amorphous Mo53Sc29Ti14La4 oxide
functional: ML-r²SCAN+rVV10
remark: a learned potential made the glass
mass density (ρ): 4.76 g/cm^3

MgCd2ZnSe4 (space group I-4), Mg on Zn's site
functional: ML-r²SCAN with HSE06 band edges
remark: further charges may be stable
acceptor level (0/-) above E$_{v}$: 2.84 eV

CsLiHfBr$_{6}$ (space group P$\bar{3}$1c, trigonal)
functional: ML-r²SCAN+rVV10
estimated band-gap energy: 3.92 eV

Tl$_{2}$NiGeO$_{4}$ (space group P$\bar{1}$, triclinic)
functional: ML-r²SCAN+U
heat of formation: -1.29 eV per atom

Ti3NbC3 (space group Cmcm), (010) surface
functional: ML-PBEsol
electron work function: 4.05 eV

C$_{10}$H$_{16}$O$_{4}$ (space group P2$_{1}$, monoclinic)
functional: ML-r2SCAN
heat of formation: -0.34 eV per atom

CaMg$_{3}$SiN$_{4}$ (space group I4$_{1}$/a, tetragonal), vacancy on the N sublattice
functional: ML-r²SCAN with HSE06 band edges
remark: further charges may be stable
donor level (+/0) above E$_{v}$: 3.41 eV

Fe$_{2}$O$_{3}$(10$\bar{1}$1) [R$\bar{3}$c]/Cu(110) [Fm$\bar{3}$m] junction, fit 4
functional: ML-r²SCAN+rVV10
remark: this method failed a lab check
work per unit area to separate the interface into two free surfaces: 1.85 J/m²

PbSn$_{2}$O$_{3}$ (space group Pnma, orthorhombic)
functional: ML-r²SCAN+rVV10
m$_{e}$*: 0.39 m0

In$_{0.5}$Al$_{0.3125}$Ga$_{0.1875}$As–In$_{0.4375}$Al$_{0.5}$Ga$_{0.0625}$As heterointerface on a (001) In$_{0.625}$Al$_{0.375}$As substrate
functional: ML-HSE06 + SOC
remark: this method failed a lab check
valence-band edge of In$_{0.5}$Al$_{0.3125}$Ga$_{0.1875}$As above that of In$_{0.4375}$Al$_{0.5}$Ga$_{0.0625}$As: 0.08 eV

Ca3Mg3Si2P8 (space group P-1)
functional: ML-r²SCAN+D4
shear modulus G: 38.2 GPa

amorphous (Al$_{2}$O$_{3}$)$_{0.79}$(La$_{2}$O$_{3}$)$_{0.21}$
functional: ML-r²SCAN with HSE06's shift
remark: a learned potential made the glass; this method failed a lab check
estimated band gap energy by the Tauc method: 6.19 eV

amorphous Si$_{47}$C$_{15}$N$_{23}$H$_{15}$ (at.%, mass density 2.140 g cm⁻³)
functional: ML-r2SCAN
remark: a learned potential made the glass
static k value: 8.7

AlAs(110) [F$\bar{4}$3m]/CaTiO$_{3}$(001) [Pnma] heterojunction
functional: ML-r²SCAN+rVV10 with HSE06 band edges
valence-band edge of AlAs above that of CaTiO$_{3}$: 3.55 eV

SiGe(001)/NbO interface
functional: ML-r2SCAN
interfacial energy per unit area (γ$_{int}$): -0.09 J/m²

YWN$_{2}$ (space group P1, triclinic)
functional: ML-HSE06
high-frequency dielectric constant ε$_{∞}$: 16.6